Machine-learning estimates, not calculations

Fm-3m LaS(100) with an I4/mmm Pt2Si(112) overlayer by ML-predicted r²SCAN+rVV10 -> work of separation W_sep 2.2 J/m2
I41/amd YSi2(001) on F-43m SiGe(110) by ML-predicted r²SCAN+rVV10 (remark: this method failed a lab check: work of separation) -> work of separation W_sep 1.8 J/m2
Pmmn Cu3Al(100) on P63/mmc Cd(0001) by ML-predicted r²SCAN+rVV10 -> work of separation W_sep 1.7 J/m2
Pnma Sb2S3(101) with a Pm-3m ScRh3(100) overlayer by ML-predicted r²SCAN+rVV10 (remark: this method failed a lab check: work of separation) -> work of separation W_sep 2.5 J/m2
Fm-3m NaCl(100) with a C2/m Sr2Ru3O10(10-1) overlayer by ML-predicted r²SCAN+rVV10 (remark: this method failed a lab check: work of separation) -> work of separation W_sep 0.4 J/m2
P63/mmc Ru(0001) on Ibam SiS2(110) by ML-predicted r²SCAN+rVV10 (remark: this method failed a lab check: work of separation) -> work of separation W_sep 1.4 J/m2
Fm-3m Pt(111) with a P6/mmm YSi2(10-10) overlayer by ML-predicted r²SCAN+rVV10 -> work of separation W_sep 4.2 J/m2
Cmcm TaB(111) on P4/mbm Hf3Ge2(100) by ML-predicted r²SCAN+rVV10 -> work of separation W_sep 3.9 J/m2